Estimates from a network trained on simulations (not simulated directly)

[ML-r²SCAN+rVV10] Cd1 S2 Se1 Zn2 in No. 198 (remark: without LO-TO splitting): highest Γ-point phonon frequency = 313 cm^-1
[ML-DFT (r2SCAN)] Hf3AgN (hafnium silver nitride) in No. 62, neutral missing N atom (V_N), N-rich conditions: energy of formation = 4.7 eV
[ML-HSE06 with spin–orbit coupling] ZnS0.75Te0.25/Hg0.3125Mg0.6875S0.625Te0.375 heterostructure on a (110) GaAs substrate (remark: this method failed a lab check): electron barrier from ZnS0.75Te0.25 into Hg0.3125Mg0.6875S0.625Te0.375 = -0.3 eV
[ML-r²SCAN+rVV10] Na2OsSn in Fm-3m, (110) surface: surface energy σ = 0.6 J/m²
[ML-DFT (r2SCAN)] Mg2Hf2Zr intermetallic in No. 139, (0 0 1) facet: workfunction = 3.2 eV
[ML-DFT (r2SCAN)] ZrIn2N3 (zirconium indium nitride) in No. 164: bulk modulus = 184 GPa
[ML-r²SCAN+rVV10] Fe9Mo2Pt12 in P4/mmm: predicted electronic band gap = 0.0 eV
[ML-r²SCAN+U+rVV10] TlCuO3 in P63cm: ΔEf = -0.6 eV/atom
[ML-r²SCAN+rVV10] Cl5 F1 K2 Re1 in No. 107: shear modulus G = 9 GPa
[ML-G0W0 with spin-orbit coupling] GeSe3 in P21/m: predicted electronic band gap = 0.5 eV
[ML-DFT (r2SCAN)] crystalline OsPt/HfO2 stack, with 2 interfacial O atoms per nm² (remark: a learned potential made the glass): unrelaxed Wad = 1.9 J/m²
[ML-DFT (r2SCAN)] ordered Ba0.75Sr0.25Mg2(11-20) in No. 160: surface energy σ = 0.6 J/m²
[ML-DFT (r2SCAN)] Cu3 Sb2 Te3 in No. 59: bulk modulus = 56 GPa
[ML-r²SCAN+rVV10] bilayer MnCl2 (remark: this method failed a lab check): work of separation W_sep = 0.19 J/m²
[ML-DFT (r2SCAN)] Ca2 Cu2 Gd1 Nb1 O8 in No. 140: average electron effective mass = 0.9 m0
[ML-DFT (PBEsol)] Eu2Bi3 intermetallic in No. 71: predicted electronic band gap = 0.0 eV
[ML-r²SCAN+rVV10] MgRu2Te5 (magnesium ruthenium telluride) in No. 29: hole effective mass = 0.9 m0
[ML-DD-RSH-CAM] PdCl4 in Fdd2, Cl vacancy (remark: further charges may be stable): (+1/0) donor level above the valence band = 0.7 eV
[ML-hybrid DFT (HSE06)] Nb1 O6 Sb1 Ti1 in No. 163: predicted electronic band gap = 1.8 eV
[ML-DFT (r2SCAN)] La5Ru4Bi4O6 (lanthanum ruthenium bismuth oxide) in No. 21: shear modulus G = 37 GPa
[ML-r²SCAN+U] Ca8Mn8O21 in Pm: average electron effective mass = 1.7 m0
[ML-r²SCAN+U] Fe1 O2 S6 Ta2 Zn2 in No. 15: average electron effective mass = 2.7 m0
[ML-r²SCAN with HSE06 band edges] Na2MgSi5O12 pyroxene, Cu substituting for Si (Cu_Si), defect formation energy minimized over growth conditions (remark: further charges may be stable): midgap formation energy = 1.2 eV
[ML-r²SCAN+rVV10] Al2 F4 Se1(0 0 1) in No. 38: surface energy σ = 0.6 J/m²
[ML-r²SCAN+rVV10] Pnma PbBi2S4(001) on Fd-3m Gd2Ti2O7(110) (remark: this method failed a lab check): W_sep = 0.6 J/m²
[ML-DFT (r2SCAN)] Ti4V6Sb5Pd15 in P-6: ΔEf = -0.5 eV/atom
[ML-DFT (r2SCAN)] Co3Ni intermetallic in No. 166: ΔEf = 0.0 eV/atom
[an ML model of a dielectric-dependent hybrid with spin–orbit coupling] SrZrO3/LaAl0.5Sc0.5O3 on NdScO3(001) (remark: this method failed a lab check): hole barrier from SrZrO3 into LaAl0.5Sc0.5O3 = -0.5 eV
[ML-DFT (r2SCAN)] Ba3Ca6BeAs8 (barium calcium beryllium arsenide) in No. 11: shear modulus G = 27 GPa
[ML-hybrid DFT (HSE06)] Hg1 K1 P1 S2 Si1 in No. 12: ΔEf = -0.7 eV/atom
[ML-r²SCAN+rVV10 with HSE06 band edges] SrIn2S4 in Fddd, Rh on In's site (remark: further charges may be stable): (0/−1) acceptor level above the valence band = 2.3 eV
[ML-DFT (r2SCAN)] Au, Ge as a dilute alloying solute: solution energy relative to the elemental solute = 0.6 eV